lanthanum gallium mercury selenide (La₃Ga₅HgSe₁₀) in C2/m / ML-r²SCAN+rVV10 and r²SCAN / elastic constant (C44) 18.9 GPa